* Zr₂Ni₂Rh (space group No. 127): ML-DFT-r2SCAN ε1 at 633 nm 0.9
* Cr₃H₇CoN₂O₂Te (space group No. 2): ML-r²SCAN+rVV10 Debye characteristic temperature 349 K